Estimates, from a fitted model

For each compound: ML-estimated Debye characteristic temperature [K]; ML-estimated hardness [HV]; ML-estimated thermal conductivity k [W/(m K)]; ML-estimated Young's modulus [GPa]
In2GaBH10 is 233 169 1.6 22.2
Cr3P2 is 521 1063 5.4 238
RbMgSb is 216 178 3.0 35.3
NdCo2O2 is 361 622 7.5 152
Ca2Ag3SbO6 is 301 416 2.6 83
YIr3 is 197 742 11 153
Li0.88Nb3O0.36N3.64 is 489 1773 16 326
CeAl0.8Ga0.2B is 380 723 10 150